Estimated by a model fitted to DFT

A complex of an extra, interstitial Cl atom and a H interstitial in ceria (CeO2) (Fm-3m) was studied in ML-predicted HSE06 (remark: shallow levels aren't counted), where its transition level above valence band (+2/+1) equals 2.4 eV.
Within ML-HSE, an interstitial F atom neighboring an interstitial vanadium atom in hexagonal GaN (remark: shallow levels aren't counted) is found to have a (2+/+) double donor level above the valence band of 1.69 eV.